Neural-network predictions for materials that may not exist (not simulated directly)

[ML-r2SCAN+U] Cu₂YGdRbO₅ in P3m1: energy separation to the next conduction band of the same spin = 0.24 eV
[ML-r2SCAN+U+rVV10] CoAg₂Br₄ in I-42m: energy separation to the next conduction band of the same spin = 0.49 eV
[ML-r2SCAN+rVV10] MnBa₂Te₃ in Cmcm: energy separation to the next conduction band of the same spin = 0.24 eV
[ML-r²SCAN] CsTiHgMo3O12 in P1: energy separation to the next conduction band of the same spin = 0.18 eV
[ML-r2SCAN+U] PuCe₃O₄Cl₄ in P4mm: energy separation to the next conduction band of the same spin = 0.06 eV
[ML-r²SCAN] Cu₃Sr₂Ba₂F₁₆ in R3: energy separation to the next conduction band of the same spin = 0.06 eV
[ML-r²SCAN] CoAcH₉ in P6₃/mmc: energy separation to the next conduction band of the same spin = 0.44 eV
[ML-r²SCAN] BaSr2Np3NiAg2S9 in Cmcm: energy separation to the next conduction band of the same spin = 0.01 eV